Bi3LaO6 in R-3 by ML-HSEsol => predicted bandgap 3.46 eV
GaIrO3 in P63/m, (10-10) slab by ML-r2SCAN => VBM depth below vacuum 5.03 eV
Au4Co5Ge in P4/mmm by ML-r2SCAN, quasi-harmonic to first order => mean linear thermal expansion coefficient at 300 K from r2SCAN 15.8 ppm/°C
H6Mn2O6Ti4 in P21/c, (10-2) slab, from the bulk band edges by ML-HSE06 => VBM depth below vacuum 4.44 eV
monoclinic MoO2 (10-1)/cubic Ir (111) interface by ML-r2SCAN+rVV10 (remark: this method failed a lab check) => ideal work of separation 2.39 J m-2
Pm-3m BaZrO3(100) on P-3m1 SrMg2Sb2(0001) by ML-r2SCAN+rVV10 (remark: this method failed a lab check) => ideal work of separation 1.29 J m-2
B2 TiRe (110)/trigonal TiSe2 (0001) interface by ML-r2SCAN+rVV10 (remark: this method failed a lab check) => ideal work of separation 2.13 J m-2
Al0.9375Ga0.0625As0.5625P0.4375/AlAs0.8125Sb0.1875 heterojunction (substrate: GaAs(001)) by ML-HSE06 with spin–orbit coupling (remark: this method failed a lab check) => conduction band offset ΔEc (positive if lower in Al0.9375Ga0.0625As0.5625P0.4375) 0.12 eV
Mo3NiPdW3 in P-6m2 by ML-r2SCAN+rVV10 => bulk elastic modulus 286 GPa
S32Ti15V in R-3m by ML-r2SCAN => bulk elastic modulus 46.3 GPa
monolayer SnSe2 on TaN(110) by ML-r2SCAN+rVV10 with HSE06 band edges (remark: this method failed a lab check) => n-type Schottky barrier 0.22 eV
Ag5Ba2S6Y in C2/m, cesium-on-barium substitution (Cs_Ba) by ML-r2SCAN with HSE06 band edges (remark: further charges may be stable) => (0/-) level relative to the valence band maximum 0.02 eV
cubic YZn (110) contact to cubic CaO (100) by ML-r2SCAN+rVV10 with HSE06 band edges (remark: this method failed a lab check) => n-type Schottky barrier 1.16 eV
Hf7NbO16 in P-1, at 300 K by ML-r2SCAN => lattice thermal conductivity without isotope scattering 7.7 W m-1 K-1
Ge6K4Na2Te15 in P-1, (111) slab by ML-r2SCAN => surface formation energy 0.15 J m-2
F40In7Mg8Mn in C2 by ML-r2SCAN => hole effective mass 30.2 m₀
Ca3Ni4Sc2 in C2/m by ML-r2SCAN => enthalpy of formation -0.18 eV/atom
Zn2TeO in Cm, (010) surface by ML-RPBE => ΔE_H (RPBE) 0.74 eV
AlNa3Pd6Pt3 in Pc by ML-r2SCAN => shear modulus G 41.6 GPa
Ge4Y5 in Pnma, (010) slab by ML-r2SCAN => oxygen adsorption energy calculated with the r²SCAN functional -2.69 eV
film of Ag (111) on Sr-terminated SrSnO3 (010) (orthorhombic perovskite type) by ML-r2SCAN+rVV10 with HSE06 band edges => n-type Schottky barrier 1.04 eV
Al2C3N6 in R-3c, titanium-on-aluminum substitution (Ti_Al) by ML-HSE06 (remark: further charges may be stable) => (+/0) level relative to the valence band maximum 1.94 eV
amorphous SiO2–Ba3Ti interface by ML-r2SCAN (remark: a learned potential made the glass) => W_sep (unrelaxed) 3.00 J m-2
tetragonal TeO2 (100)/tetragonal Ba2ZrO4 (001) by ML-r2SCAN+rVV10 with HSE06 band edges => valence band offset ΔEv (positive if lower in Ba2ZrO4) -0.22 eV
LuY7O12 in I212121, Y vacancy by ML-HSE06 (remark: further charges may be stable) => (+/0) level relative to the valence band maximum 1.08 eV
Al2MgO4 in Cmcm, copper-on-magnesium substitution (Cu_Mg), in the growth that favours it most by ML-r2SCAN with HSE06 band edges (remark: further charges may be stable) => formation energy (EF = Eg/2) 0.71 eV
YSe contact on c-BN (001) by ML-r2SCAN with HSE06 band edges (remark: this method failed a lab check) => n-type Schottky barrier 3.30 eV
Ga2Se2Te in Imm2 by ML-r2SCAN+rVV10 => bulk elastic modulus 35.0 GPa
trigonal CaMg2N2 (10-11)/trigonal CaMg2Sb2 (0001) interface, lattice match 2 by ML-r2SCAN+rVV10 (remark: this method failed a lab check) => ideal work of separation 1.06 J m-2
LaAl0.5In0.5O3/NaTa0.5Nb0.5O3 heterojunction (substrate: SrTiO3(001)) by an ML model of a dielectric-dependent hybrid with spin–orbit coupling (remark: this method failed a lab check) => valence band offset ΔEv (positive if lower in NaTa0.5Nb0.5O3) 0.02 eV
In2Li2S6Si in C2/m by ML-r2SCAN => bulk elastic modulus 46.7 GPa
CaTiO3/Na0.5Ag0.5SbO3 on PbZr0.5Ge0.5O3(001) by an ML model of a dielectric-dependent hybrid with spin–orbit coupling (remark: this method failed a lab check) => conduction band offset ΔEc (positive if lower in CaTiO3) -1.85 eV